crystal, symmetry, functional, electron effective mass [m_0]
TlNbO2F2, P31m, ML-r2SCAN+rVV10, 1.85
C3H5N7O7, Pc, ML-r2SCAN+rVV10, 16.4
TlSnBrF2, "P2_1/m, no. 11", ML-r2SCAN+rVV10, 0.60
C18H22N8O2S2, Pmm2, ML-r2SCAN+rVV10, 5.1